Estimates for ideal, clean interfaces

{"compound": "P4/mmm CuAu(110) on Fm-3m Co(111)", "method": "estimated r²SCAN+rVV10", "interfacial work of separation [J/m2]": 3.34}
{"compound": "4H SiC(0001)A on Pnnm FeAs2(001)", "method": "estimated r²SCAN+rVV10", "interfacial work of separation [J/m2]": 3.08}
{"compound": "Pb(001) coating on Pd-terminated PdCoO2(0001) (delafossite structure)", "method": "estimated r²SCAN+rVV10", "remark": "this method has passed no lab check, and failed one on pairs that react", "interfacial work of separation [J/m2]": 3.11}
{"compound": "P6/mmm YSi2(11-20) on Fm-3m Rb2TeCl6(111)", "method": "estimated r²SCAN+rVV10", "remark": "this method failed a lab check: work of separation", "interfacial work of separation [J/m2]": 0.59}
{"compound": "Fm-3m CaS(100) on P4/nmm LaOF(100)", "method": "estimated r²SCAN+rVV10", "interfacial work of separation [J/m2]": 1.08}
{"compound": "Pnma IrGe(011) on Pm-3m Cu3Au(100)", "method": "estimated r²SCAN+rVV10", "interfacial work of separation [J/m2]": 3.01}
{"compound": "P-3m1 NiTe2(0001) on Fm-3m Rb2O(100)", "method": "estimated r²SCAN+rVV10", "remark": "this method failed a lab check: work of separation", "interfacial work of separation [J/m2]": 0.46}
{"compound": "Pm-3m YAg(111) on P63/mmc MoTe2(0001)", "method": "estimated r²SCAN+rVV10", "remark": "this method failed a lab check: work of separation", "interfacial work of separation [J/m2]": 1.11}